Estimated by a model fitted to DFT

compound & theory & remark & W$_{sep}$ [J/m²] \\
\hline
InF$_{3}$(10-14) (R-3c) with a CoGe(100) (C2/m) overlayer & estimated r2SCAN+rVV10 & this method failed a lab check: work of separation & 1.1 \\
CuBS$_{2}$(101) (I-42d) with a SrY$_{2}$O$_{4}$(001) (Pnma) overlayer & estimated r2SCAN+rVV10 & - & 1 \\
Ca(001) deposited on YVO$_{4}$(100) & estimated r2SCAN+rVV10 & this method failed a lab check: a work of adhesion's change between two substrates & 1.5 \\
Fm-3m LaS(100) on Pm-3m YPt3(100) & estimated r2SCAN+rVV10 & - & 3.3 \\
BeO(11-20) (P6$_{3}$mc) with a BaCu$_{2}$Se$_{2}$(001) (Pnma) overlayer & estimated r2SCAN+rVV10 & - & 0.7 \\
TaN(10-10) (P-6m2) with a VRh$_{3}$(100) (Pm-3m) overlayer & estimated r2SCAN+rVV10 & - & 3.4 \\
SiTe$_{2}$(0001) (P-3m1) with a Cu$_{3}$Ge(100) (Pmmn) overlayer & estimated r2SCAN+rVV10 & - & 0.9 \\
PbTiO$_{3}$(100) (P4mm) with a TaO$_{2}$(110) (P4$_{2}$/mnm) overlayer & estimated r2SCAN+rVV10 & this method failed a lab check: work of separation & 1.8 \\
CdS(100) (F-43m) with a Fe(100) (Im-3m) overlayer & estimated r2SCAN+rVV10 & this method failed a lab check: work of separation & 1.9 \\
KH(110) (Fm-3m) with a Tc(0001) (P6$_{3}$/mmc) overlayer & estimated r2SCAN+rVV10 & this method failed a lab check: work of separation & 1.2 \\
Fm-3m PbS(111) on R-3 MgPdF6(0001) & estimated r2SCAN+rVV10 & - & 1.3 \\
Ti$_{3}$Se$_{4}$(10-10) (P6$_{3}$/m) with a CoSn$_{2}$(101) (I4/mcm) overlayer & estimated r2SCAN+rVV10 & - & 1.3 \\
Ce(111) on CdF2(110) (fluorite structure) & estimated r2SCAN+rVV10 & this method failed a lab check: a work of adhesion's change between two substrates & 3 \\
WSe$_{2}$(0001) (P6$_{3}$/mmc) with a TaNi$_{2}$(112) (I4/mmm) overlayer & estimated r2SCAN+rVV10 & this method failed a lab check: work of separation & 1.2 \\
BN(111)B (F-43m) with a CaI$_{2}$(0001) (P-3m1) overlayer & estimated r2SCAN+rVV10 & - & 0.3 \\
Ba$_{2}$ZnSb$_{2}$(110) (Ibam) with a Ba$_{2}$ZnN$_{2}$(110) (I4/mmm) overlayer & estimated r2SCAN+rVV10 & - & 0.5 \\
CaSnF$_{6}$(11-20) (R-3) with a MoSi$_{2}$(101) (I4/mmm) overlayer & estimated r2SCAN+rVV10 & this method failed a lab check: work of separation & 0.9 \\
CuPd(110) deposited on baddeleyite-type HfO$_{2}$(001) & estimated r2SCAN+rVV10 & this method failed a lab check: a work of adhesion's change between two substrates & 1.4 \\
ZrRu(100) (Pm-3m) with a SrPd$_{5}$(10-10) (P6/mmm) overlayer & estimated r2SCAN+rVV10 & - & 4.7 \\
OsAl$_{2}$(001) (I4/mmm) with a RbSmSe$_{2}$(10-14) (R-3m) overlayer & estimated r2SCAN+rVV10 & - & 1 \\
Pd$_{3}$S(001) (Cmcm) with a Ru$_{7}$B$_{3}$(11-20) (P6$_{3}$mc) overlayer & estimated r2SCAN+rVV10 & - & 3.7 \\
Zn(0001) deposited on RhSi(110) & estimated r2SCAN+rVV10 & this method has passed no lab check, and failed one on pairs that react & 1.9 \\
AlF$_{3}$(01-12) (R-3c) with a LaZn$_{5}$(11-21) (P6/mmm) overlayer & estimated r2SCAN+rVV10 & this method failed a lab check: work of separation & 0.8 \\
Ge(111) (Fd-3m) with a GaP(111)A (F-43m) overlayer & estimated r2SCAN+rVV10 & - & 1.8 \\
Zn(0001) deposited on V$_{2}$C(111) & estimated r2SCAN+rVV10 & this method has passed no lab check, and failed one on pairs that react & 2.7 \\
B$_{13}$C$_{2}$(0001) (R-3m) with a CoAl(100) (Pm-3m) overlayer & estimated r2SCAN+rVV10 & - & 5.1 \\
SrAg$_{5}$(11-21) (P6/mmm) with a HoRh(110) (Pm-3m) overlayer & estimated r2SCAN+rVV10 & - & 2 \\
WSe$_{2}$(0001) (P6$_{3}$/mmc) with a PdAs$_{2}$(111) (Pa-3) overlayer & estimated r2SCAN+rVV10 & this method failed a lab check: work of separation & 0.7 \\
Cu$_{3}$TaS$_{4}$(100) (P-43m) with an YB$_{12}$(100) (Fm-3m) overlayer & estimated r2SCAN+rVV10 & this method failed a lab check: work of separation & 1.2 \\
MoSe$_{2}$(0001) (P6$_{3}$/mmc) with a PdF$_{4}$(110) (Fdd2) overlayer & estimated r2SCAN+rVV10 & - & 0.6 \\
Cu$_{3}$Au(111) deposited on Al-terminated AlB$_{2}$(0001) & estimated r2SCAN+rVV10 & this method has passed no lab check, and failed one on pairs that react & 3.1 \\
Ca(111) (Fm-3m) with a Th(111) (Fm-3m) overlayer & estimated r2SCAN+rVV10 & - & 1.4 \\